Output of a DFT surrogate for known or invented materials (not simulated directly):

monoclinic Sm3Bi3N2O6 (Pm, no. 6) | ML-r²SCAN | formation enthalpy -2.03 eV atom⁻¹
hexagonal Rh6Co3Sn7Ge2 (0001) (P6mm, no. 183) | ML-RPBE | RPBE-calculated adsorption energy E_ads for CH3 0.71 eV
amorphous silver-germanium-tellurium-selenium (4 at.% Ag, 28 at.% Ge, 36 at.% Te and 32 at.% Se) | ML-r²SCAN (remark: a learned potential made the glass) | low-frequency dielectric constant 18.7
orthorhombic MgZn2S3 (Cmc21, no. 36), at 300 K | ML-r2SCAN+rVV10 | isotope-pure lattice thermal conductivity (LTC) 16.2 W/(m K)
bilayer MgIn2Se4 | ML-r2SCAN+rVV10 (remark: this method failed a lab check) | W_sep 0.256 J m-2
Co2MnBe16 (R3m), Be and Mn on each other's sites, charge: 0 | ML-r²SCAN | ΔE for site exchange of a nearby atom pair -0.06 eV
monoclinic Cs2Pt(H2O2)(CN)4 (C2/c, no. 15) | ML-r²SCAN | me* 0.63 m_0
tetragonal Ta4W4ScSe (I4mm, no. 107) | ML-PBEsol | G 73 GPa
amorphous Ga23.4Ge8.4La6.5O61.7 | ML-r2SCAN+rVV10 (remark: a learned potential made the glass) | tensile modulus 92 GPa
Ge(100) with a MgY overlayer | ML-r²SCAN | γ_int -1.75 J m-2
amorphous cobalt-titanium-niobium-tellurium (58 at.% Co, 21 at.% Ti, 8 at.% Nb and 13 at.% Te) | ML-r²SCAN (remark: a learned potential made the glass; the modulus is about 15% above a fully relaxed glass's) | tensile modulus 114 GPa
tetragonal RbAg2TaTe4 (I-42m, no. 121) | ML-r2SCAN+rVV10 | estimated band gap Eg 0.96 eV